Q: What does ML-HSE06 hybrid DFT give for tetragonal Li₂CdGeTe₄ (space group I4̄2m)?
A: The predicted least direct gap is 1.48 eV.

Q: What does ML-HSE06 hybrid DFT give for ZnAu2SnSe4 (space group C2/c)?
A: The predicted least direct gap is 0.96 eV.